Within ML-HSE06 hybrid DFT, LiMgTa2SnSe5 (P-3m1) is found to have an estimated band gap of 0.00 eV.